amorphous Zn70Si22In8 oxide by ML-r2SCAN+rVV10 (remark: a learned potential made the glass) -> material density 4.84 g cm⁻³
V3Si on 4H-SiC(0001) by ML-r2SCAN -> interfacial energy 2.05 J m-2
crystalline Zr3ScN4 on amorphous Al2O3 with 2 O/nm² between them by ML-r2SCAN (remark: a learned potential made the glass; this method failed a lab check) -> effective work function of the metal on the dielectric 3.92 eV
CuCr2Se2 (space group C2/m), neutral vacant Se site (VSe), Se-rich by ML-r2SCAN+rVV10 -> energy of formation 3.03 eV
InSc4Lu3 (space group P-4) by ML-r2SCAN -> predicted bandgap energy 0.00 eV
CaRb2SiO4 (space group Pca2_1) by ML-HSE06 -> predicted bandgap energy 5.31 eV
Hf3Ag/a-Al2O3 gate stack by ML-r2SCAN (remark: a learned potential made the glass; this method failed a lab check) -> effective work function of the metal on the dielectric 3.69 eV
amorphous Ge49Se41Te10 by ML-r2SCAN+rVV10 (remark: a learned potential made the glass) -> material density 4.92 g cm⁻³
Zn2Mg4Y2La9Sr (space group P4/mmm) by ML-r2SCAN -> predicted bandgap energy 0.00 eV
DyGaO3 (space group Pnma), (101) surface by ML-r2SCAN (remark: 4f levels left out) -> VBM depth below vacuum 6.37 eV
AsTe3 (space group P321), vacant As site (VAs), in the growth that favours it most by ML-r2SCAN with HSE06 band edges (remark: further charges may be stable) -> formation energy ΔEf with the Fermi level at the center of the bandgap 0.63 eV
V2Sr3O8 (space group Cmce) by ML-r2SCAN0 -> ε∞ 3.13
ordered Al0.75Ga0.25SnAs (space group F-43m) by ML-r2SCAN -> predicted bandgap energy 0.05 eV
Pm-3m strontium titanate (110) with a Pnnm osmium diphosphide (101) overlayer by ML-r2SCAN+rVV10 with HSE06 band edges -> band offset VBM(OsP2) − VBM(SrTiO3) 2.61 eV
amorphous Y87Al7Sc6 oxide by ML-r2SCAN (remark: a learned potential made the glass) -> low-frequency dielectric constant 17.8
a-InGeS (atomic ratio In:Ge:S = 9:14:77) by ML-r2SCAN with HSE06's shift (remark: a learned potential made the glass; this method failed a lab check) -> predicted band gap energy by the Tauc method 2.24 eV
Zn4SrO5 (space group Cc), neutral vacant O site (VO), O-rich by ML-r2SCAN -> energy of formation 3.82 eV
MoMgTeO6 (space group P2_12_12), Sc-on-Mg substitution (ScMg) by ML-DD-RSH-CAM (remark: further charges may be stable) -> donor level (+1/0) above Ev 4.00 eV
KGdPo2 (space group R-3m) by ML-r2SCAN+rVV10 -> predicted bandgap energy 1.39 eV
a-GeTe (atomic ratio Ge:Te = 22:78) by ML-r2SCAN+D3 (remark: a learned potential made the glass) -> formation energy E_f 0.08 eV/atom
antimony(01-12)–single-layer tungsten disulfide interface by ML-r2SCAN+rVV10 -> work of adhesion W_adh for rigid separation 0.35 J m-2
MnAs2O4 (space group P-1), at 300 K by ML-r2SCAN+U -> monoisotopic lattice thermal conductivity 2.32 W/mK
WLi4O5 (space group P-1), F-on-O substitution (FO), in the growth that favours it most by ML-r2SCAN with HSE06 band edges (remark: further charges may be stable) -> formation energy ΔEf with the Fermi level at the center of the bandgap -0.59 eV
Ru3Hf on amorphous HfO2 with 7 O/nm² between them by ML-r2SCAN (remark: a learned potential made the glass; this method failed a lab check) -> effective work function of the metal on the dielectric 4.69 eV